Estimated by a model fitted to DFT

| Formula | Symmetry | Case | Theory | Migration barrier [eV] |
|---|---|---|---|---|
| cuprite Cu2O | - | Ca diffusing interstitially, +2 charge state | estimated HSE06 | 0.56 |
| AlAs | F-43m | Zn migration by the interstitial mechanism, zinc-blende, charge 0 | estimated HSE06 | 0.83 |